Surrogate-model predictions for possibly hypothetical materials

Task: estimate the ML-r²SCAN result for CaZn4Ge2 [C2/m].
Answer: interband ε2 (1.25 eV) 26.3

Task: estimate the ML-r²SCAN result for BaLaLiAl [F-43m].
Answer: interband ε2 (1.25 eV) 24.8

Q: What does ML-r²SCAN give for LaScAu2 [Pnma]?
A: The interband ε2 (1.25 eV) is 31.3.

Task: estimate the ML-r²SCAN result for Nb2CuC [P63/mmc].
Answer: interband ε2 (1.25 eV) 27.7

Task: estimate the ML-r²SCAN result for Lu5Si3B [P63/mcm].
Answer: interband ε2 (1.25 eV) 22.0

Q: What does ML-r²SCAN give for La2Pt4V5 [Fmmm]?
A: The interband ε2 (1.25 eV) is 35.1.

Task: estimate the ML-r²SCAN result for FeRh2Al3 [P-3m1].
Answer: interband ε2 (1.25 eV) 27.8

Task: estimate the ML-r²SCAN result for ScNiPdGa [F-43m].
Answer: interband ε2 (1.25 eV) 15.3

Q: What does ML-r²SCAN give for ScIrSn3 [Cmmm]?
A: The interband ε2 (1.25 eV) is 19.4.

Q: What does ML-r²SCAN give for Zn2Ge [Imm2]?
A: The interband ε2 (1.25 eV) is 30.6.

Q: What does ML-r2SCAN+rVV10 give for TiPtCa [R-3m]?
A: The interband ε2 (1.25 eV) is 20.0.

Q: What does ML-r²SCAN give for K6LaB6Pt20 [R-3m]?
A: The interband ε2 (1.25 eV) is 30.8.